Learned estimates of DFT results for known or invented materials (not simulated directly):

Task: estimate the ML-r²SCAN+rVV10 result for amorphous 92GeO2·8SrO (remark: a learned potential made the glass).
Answer: per-atom formation energy -1.82 eV per atom

Task: estimate the ML-r²SCAN+rVV10 result for amorphous 48.5SiO2·23.5P2O5·22.7K2O·5.3Na2O (remark: a learned potential made the glass).
Answer: per-atom formation energy -2.61 eV per atom

Q: What does ML-r²SCAN+rVV10 give for amorphous 61.2GeO2·25In2O3·13.7SnO2 (remark: a learned potential made the glass)?
A: The per-atom formation energy is -1.76 eV per atom.

Task: estimate the ML-r²SCAN+rVV10 result for amorphous Si69N17H14 (ρ = 2.355 g/cm³) (remark: a learned potential made the glass).
Answer: per-atom formation energy -0.10 eV per atom

Q: What does ML-r²SCAN+rVV10 give for amorphous 75.4WO3·9.3Al2O3·15.3ZrO2 (remark: a learned potential made the glass)?
A: The per-atom formation energy is -2.51 eV per atom.

Q: What does ML-r²SCAN+rVV10 give for amorphous Ta58Sn15Se27 (remark: a learned potential made the glass)?
A: The per-atom formation energy is -0.23 eV per atom.

Q: What does ML-r²SCAN+rVV10 give for amorphous Ge24Te45Se31 (remark: a learned potential made the glass)?
A: The per-atom formation energy is -0.04 eV per atom.

Q: What does ML-r²SCAN+rVV10 give for amorphous 51.9HfO2·25.2Ta2O5·23Ga2O3 (remark: a learned potential made the glass)?
A: The per-atom formation energy is -3.00 eV per atom.

Q: What does ML-r²SCAN+rVV10 give for amorphous Ge6Te76Se18 (remark: a learned potential made the glass)?
A: The per-atom formation energy is 0.08 eV per atom.

Task: estimate the ML-r²SCAN+rVV10 result for amorphous 62.3HfO2·28.4BaO·9.3Al2O3 (remark: a learned potential made the glass).
Answer: per-atom formation energy -3.56 eV per atom

Task: estimate the ML-r²SCAN+rVV10 result for amorphous 83.2Nb2O5·13.1WO3·3.7Sc2O3 (remark: a learned potential made the glass).
Answer: per-atom formation energy -2.81 eV per atom

Task: estimate the ML-r²SCAN+rVV10 result for amorphous Ga41Ta19Ge17S23 (remark: a learned potential made the glass).
Answer: per-atom formation energy -0.27 eV per atom

Task: estimate the ML-r²SCAN result for amorphous Ti66Fe31Al3 (remark: a learned potential made the glass).
Answer: per-atom formation energy 0.02 eV per atom

Task: estimate the ML-r²SCAN+rVV10 result for amorphous Zr60La21Si19 oxide (remark: a learned potential made the glass).
Answer: per-atom formation energy -3.58 eV per atom

Task: estimate the ML-r²SCAN+rVV10 result for amorphous 57.7PbO·28.2Bi2O3·14.1TiO2 (remark: a learned potential made the glass).
Answer: per-atom formation energy -1.54 eV per atom

Q: What does ML-r²SCAN give for amorphous Co58Si6B36 (remark: a learned potential made the glass)?
A: The per-atom formation energy is -0.07 eV per atom.

Task: estimate the ML-r²SCAN+rVV10 result for amorphous Si35B43N22 (ρ = 2.459 g/cm³) (remark: a learned potential made the glass).
Answer: per-atom formation energy -0.18 eV per atom

Task: estimate the ML-r²SCAN+rVV10 result for amorphous Si0.41Al0.35Y0.24O0.943N0.508 (remark: a learned potential made the glass).
Answer: per-atom formation energy -2.57 eV per atom

Q: What does ML-r²SCAN+rVV10 give for amorphous 38.9Al2O3·35.1TiO2·13.7B2O3·12.2SiO2 (remark: a learned potential made the glass)?
A: The per-atom formation energy is -3.08 eV per atom.

Q: What does ML-r²SCAN give for amorphous Fe44Si16B28P12 (remark: a learned potential made the glass)?
A: The per-atom formation energy is 0.00 eV per atom.

Q: What does ML-r²SCAN+rVV10 give for amorphous Si79Sr21 oxynitride with 17% N (remark: a learned potential made the glass)?
A: The per-atom formation energy is -2.70 eV per atom.

Q: What does ML-r²SCAN+rVV10 give for amorphous In23Ge26Te47S4 (remark: a learned potential made the glass)?
A: The per-atom formation energy is -0.14 eV per atom.

Task: estimate the ML-r²SCAN+rVV10 result for amorphous 51.5In2O3·30.3ZnO·18.2WO3 (remark: a learned potential made the glass).
Answer: per-atom formation energy -1.83 eV per atom

Task: estimate the ML-r²SCAN+rVV10 result for amorphous Pb21P19Ga29Te31 (remark: a learned potential made the glass).
Answer: per-atom formation energy -0.23 eV per atom

Task: estimate the ML-r²SCAN+rVV10 result for amorphous B22C75N3 (ρ = 2.849 g/cm³) (remark: a learned potential made the glass).
Answer: per-atom formation energy 0.49 eV per atom

Q: What does ML-r²SCAN+rVV10 give for amorphous 69.8HfO2·18.3Al2O3·11.8ZnO (remark: a learned potential made the glass)?
A: The per-atom formation energy is -3.43 eV per atom.

Task: estimate the ML-r²SCAN+rVV10 result for amorphous 37.4La2O3·25.2Al2O3·37.4HfO2 (remark: a learned potential made the glass).
Answer: per-atom formation energy -3.61 eV per atom

Task: estimate the ML-r²SCAN+rVV10 result for amorphous Sc0.4Nb0.34Hf0.26O1.222N0.499 (remark: a learned potential made the glass).
Answer: per-atom formation energy -2.91 eV per atom

Q: What does ML-r²SCAN+rVV10 give for amorphous 61SnO2·24ZnO·15ZrO2 (remark: a learned potential made the glass)?
A: The per-atom formation energy is -2.02 eV per atom.

Task: estimate the ML-r²SCAN result for amorphous Fe89B11 (remark: a learned potential made the glass).
Answer: per-atom formation energy 0.08 eV per atom

Q: What does ML-r²SCAN+rVV10 give for amorphous Si24As18Te5S53 (remark: a learned potential made the glass)?
A: The per-atom formation energy is -0.41 eV per atom.

Q: What does ML-r²SCAN+rVV10 give for amorphous Hf0.61Si0.2Al0.19O0.762N0.762 (remark: a learned potential made the glass)?
A: The per-atom formation energy is -2.46 eV per atom.